Surrogate-model predictions

formula  method  work of separation [J/m²]
P63/mmc Os(10-11) on Pm-3m SrHg(111)  ML-estimated r2SCAN+rVV10  2.75